# Output of a DFT surrogate

We ran ML-r2SCAN on amorphous Y57Si43 oxynitride with 9% N (remark: a learned potential made the glass) and found that its formation energy per atom is -3.26 eV/atom.